Estimates, from a fitted model

Columns: ML-estimated a lattice parameter [Å]; ML-estimated average volume per atom [Å³/atom]
Ta₅AsB₂ (I4/mcm, No. 140) = 6.033 14.04
KCd₃Rh₂O₇F₃ (P3₂, No. 145) = 7.16 14.13
CeLi₂Si₂ (I4/mmm, No. 139) = 4.539 18.78
LaNi₄Au (F4̄3m, No. 216) = 5.630 15.09
GdRh₃As (Pm3̄m, No. 221) = 4.692 16.28
LiCdSb (F4̄3m, No. 216) = 6.67 24.3
Cu₀.₅₃Fe₀.₄₃₂Pt₀.₁₀₈Cr₂.₀₅S₄ (Fd3̄m, No. 227) = 10.18 17.26
La₂W₂O₇ (Fd3̄m, No. 227) = 9.18 13.15
HoMgAgAs₂ (P3̄m1, No. 164) = 4.355 21.8
Gd₇F₁₂Cl₂ (P6̄, No. 174) = 8.03 16.41
YbCuO (P6₃/mmc, No. 194) = 3.831 14.55
Be₃Fe₄Ge₃SeO₁₂ (P4̄3n, No. 218) = 8.41 12.81
LaTlTe₂ (R3̄m, No. 166) = 4.584 36.7
P63/mmc CaV6O11 = 6.169 10.16
R-3 NiHf(BSe3)2 = 6.303 20.0
I4mm PrIrSi3 = 4.227 17.58
La₄AsOs (F4̄3m, No. 216) = 12.99 29.4
P63/mmc V3W = 3.960 14.27
LiPt₄Au₃ (P6₃mc, No. 186) = 4.258 15.25
In₁.₉₅Ga₀.₀₅Bi (P6₃/mmc, No. 194) = 6.76 28.4
Sr₂Sm₂MnW₂O₁₂ (R3̄m, No. 166) = 5.261 13.02
Nb₂.₆₁Si₁.₃₉ (Pm3̄n, No. 223) = 6.55 16.15
Nb₀.₃₄₀₂Ti₀.₁₅Zn₀.₂₈₃Ta₀.₂₂₆₈PbO₃ (P4mm, No. 99) = 4.130 13.59
In₁.₁₆Hf₂.₈₄ (Pm3̄n, No. 223) = 6.65 21.7